Crystal & Space group & Functional & Elastic stiffness C12 [GPa] \\
\hline
Y3Sc3SbO12 & R-3 & ML-DFT-r2SCAN & 131 \\
cubic Sn$_3$Y$_4$ & I-43d, #220 & ML-DFT-r2SCAN & 30 \\